{"formula": "ScAl3 on InAlP2(110)", "xc": "ML-r2SCAN with HSE06 band edges", "remark": "this method failed a lab check", "Ec − EF at the interface [eV]": 0.87}
{"formula": "interface between thallium(0001) and lanthanum indate (001) (orthorhombic perovskite structure)", "xc": "ML-r2SCAN+rVV10 with HSE06 band edges", "Ec − EF at the interface [eV]": 1.49}
{"formula": "Ti2C(010) slab", "sg": "Pnnm, No. 58", "xc": "ML-r2SCAN", "WF [eV]": 3.23}
{"formula": "Zr0.41Ti0.37Sc0.11Hf0.11Ox glass", "xc": "ML-r2SCAN", "remark": "a learned potential made the glass", "static k value": 24.6}